Estimated by a model fitted to DFT

baddeleyite-type hafnium(IV) oxide, nickel interstitial neighboring manganese on the hafnium site by ML-predicted hybrid DFT (HSE06) (remark: shallow levels aren't counted) => transition level above valence band (0/-1) 2.68 eV